Machine-learning estimates for materials that may not exist (not first-principles results).

According to ML-HSE06 + spin-orbit coupling, the InxGa1−xSb (x = 0.125)/MgSe1−xTex (x = 0.0625) heterojunction grown on In0.269Ga0.731As(110) (remark: this method failed a lab check) has a conduction band offset (second layer relative to the first layer) of 0.39 eV.

At the ML-HSE06 + spin-orbit coupling level, the InxAl1−xN (x = 0.0625)/In0.0625Al0.1875Ga0.75N heterojunction grown on GaN(0001) (remark: this method failed a lab check) shows a conduction band offset (second layer relative to the first layer) of -0.97 eV.

According to ML-HSE06 + spin-orbit coupling, the Si1−xGex (x = 0.96875)/Si1−xGex (x = 0.1875) heterojunction grown on Si0.5Ge0.5(110) (remark: this method failed a lab check) has a conduction band offset (second layer relative to the first layer) of -0.30 eV.

At the ML-HSE06 + spin-orbit coupling level, Si0.6875Ge0.3125/Si0.78125Ge0.21875 on Si0.5Ge0.5(110) (remark: this method failed a lab check) shows a conduction band offset (second layer relative to the first layer) of -0.07 eV.

According to ML-HSE06 + spin-orbit coupling, the InxGa1−xAs (x = 0.1875)/In0.5625Al0.3125Ga0.125P heterojunction grown on GaAs(001) (remark: this method failed a lab check) has a conduction band offset (second layer relative to the first layer) of 0.50 eV.

At the ML-HSE06 + spin-orbit coupling level, the AlxGa1−xAs (x = 0.8125)/AlAs1−xPx (x = 0.1875) heterojunction grown on GaAs(001) (remark: this method failed a lab check) shows a conduction band offset (second layer relative to the first layer) of -0.20 eV.

According to ML-HSE06 + spin-orbit coupling, Zn0.125Cd0.1875Mg0.6875S/MgS0.625Se0.375 on Zn0.625Cd0.375Se(001) (remark: this method failed a lab check) has a conduction band offset (second layer relative to the first layer) of 0.36 eV.

At the ML-HSE06 + spin-orbit coupling level, Hg0.6875Zn0.3125Se0.0625Te0.9375/Hg0.3125Cd0.625Mg0.0625Se0.0625Te0.9375 on CdTe(001) (remark: this method failed a lab check) shows a conduction band offset (second layer relative to the first layer) of 0.37 eV.

According to ML-HSE06 + spin-orbit coupling, the Si1−xGex (x = 0.125)/Si1−xGex (x = 0.3125) heterojunction grown on Si(110) (remark: this method failed a lab check) has a conduction band offset (second layer relative to the first layer) of 0.04 eV.

According to ML-HSE06 + spin-orbit coupling, the GaAs1−xPx (x = 0.125)/GaAs heterojunction grown on GaAs0.5P0.5(001) (remark: this method failed a lab check) has a conduction band offset (second layer relative to the first layer) of -0.08 eV.

According to ML-HSE06 + spin-orbit coupling, the In0.375Ga0.625As0.8125Sb0.1875/GaAs1−xSbx (x = 0.6875) heterojunction grown on AlAs0.375Sb0.625(001) (remark: this method failed a lab check) has a conduction band offset (second layer relative to the first layer) of 0.46 eV.

According to ML-HSE06 + spin-orbit coupling, the In0.75Ga0.25As0.5Sb0.5/AlxGa1−xSb (x = 0.25) heterojunction grown on GaSb(001) (remark: this method failed a lab check) has a conduction band offset (second layer relative to the first layer) of 0.80 eV.